Machine-learning estimates, not calculations

| compound | system | functional | remark | result |
|---|---|---|---|---|
| Hf0.5Zr0.5O2 in hafnia's polar orthorhombic form, with Hf and Zr in alternate (001) planes | Fe atom occupying a Hf site beside an As_O substitution | surrogate HSE06 | shallow levels aren't counted | thermodynamic charge transition level (+3/+2) from the valence band 2.11 eV |
| β-Ga2O3 | C_Ga-S_O complex | ML-estimated HSE06 | shallow levels aren't counted | transition level above valence band (+5/+3) 1.14 eV |